NdCu₄Al₈ (I4/mmm) was studied in ML-r2SCAN, where its opaque-surface solar absorptance α_sol equals 33 %.
GePtS₂ (Immm) was studied in ML-r2SCAN+rVV10, where its opaque-surface solar absorptance α_sol equals 63 %.